A machine-learned model estimated all of the following values to approximate the stated functional; they are not calculations or measurements. Some random noise has been added.

The pair binding energy (positive means attraction) for neutral pair from neutral constituents that ML-HSE06 assigns to the ($\mathrm{F_{i}}$–$\mathrm{Na_{Si}}$) defect complex in zinc-blende Si$_{0.5}$Ge$_{0.5}$ (an ordered alloy) is 1.52 eV.
Using ML-HSE06, we find that the pairing energy (neutral defects, positive means attraction) for the vacancy-Fe pair (Vac_Ge–Fe_Ge) in zinc-blende Si0.5Ge0.5 (alloy with ordered site occupancy) is 0.1 eV.
Note on an extra niobium atom between lattice sites bound to the vacancy-dopant cluster Sn3V in silicon: trapping energy (energy released when the neutral cluster binds one more neutral interstitial) with ML-HSE06 is 1.7 eV.
Question: For the complex formed when the Pd_i defect joins a cluster of one Sb substituted next to a vacancy in diamond-cubic Ge (Fd-3m), what is the neutral-interstitial binding energy in ML-HSE06? Answer: about 3.19 eV.
The ML-HSE06 number for the binding energy Eb (neutral pair from neutral constituents, positive if bound) of a complex of silicon-site copper and silicon-site arsenic in zinc-blende SiGe (F-43m, No. 216, chemically ordered alloy) is 0.9 eV.
In the ML-HSE06 description of Be on Ge's site next to Pt on Ge's site in zinc-blende SiGe (F-43m, an ordered alloy), the binding energy (positive if they attract) (between neutral defects) is about 0.1 eV.
Going by ML-HSE06, the binding energy E_b (neutral defects, energy released on pairing) for a Ge_Si-Ru_Si pair in diamond cubic Si should be 0.3 eV.
The ML-HSE06 value of the E_bind (energy released on pairing) for neutral defects for substitutional Sn paired with substitutional Ni in diamond cubic silicon (Fd-3m) is 0.2 eV.
For a system consisting of a Co–Li defect pair (Co_Si–Li_Si) in zinc-blende Si0.5Ge0.5 (ordered mixed crystal), the ML-HSE06 binding energy (positive if they attract) (between neutral defects) is 1.0 eV.
Note on a Sc atom occupying a Si lattice site next to the W interstitial (Sc$_{\mathrm{Si}}$–W$_{\mathrm{i}}$) in zinc-blende Si$_{0.5}$Ge$_{0.5}$ (ordered alloy structure): E$_b$ for neutral defects (energy cost of separating the pair) with ML-HSE06 is 2.00 eV.
The short answer is that the ML-HSE06 binding energy E$_b$ for neutral pair from neutral constituents (isolated defects minus complex) for substitutional bismuth complexed with an interstitial chromium atom in α-Ge is 0.02 eV.
For the Ru_Si–Sn_Si center in zinc blende SiGe (No. 216, an ordered alloy), the association energy (neutral pair from neutral constituents, positive = bound) expected from ML-HSE06 is 0.2 eV.
In this work, the binding energy of the complex for neutral defects (positive if bound) for C on Si's site next to Y on Si's site in diamond cubic Si (Fd-3m) at the ML-HSE06 level is 1.3 eV.
